Within ML-HSE06 + spin-orbit coupling, the Ge–In0.25Al0.25Ga0.5As0.4375Sb0.5625 heterointerface grown on GaAs(110) (remark: this method failed a lab check) is found to have a CBM of the second layer relative to the first layer of -0.02 eV.
A neutral Vac_Al center in hexagonal ordered Sr2Al4.6In0.4 in #194 (aluminum-rich environment) was studied in ML-r²SCAN, where its ΔEf equals 0.69 eV.
Within ML-r²SCAN, monoclinic RaY4ZnF16 in #12 is found to have a formation energy per atom of -3.92 eV atom⁻¹.
crystalline TaYN2 on amorphous HfO2 was studied in ML-r²SCAN (remark: a learned potential made the glass), where its unrelaxed work of adhesion equals 2.09 J m⁻².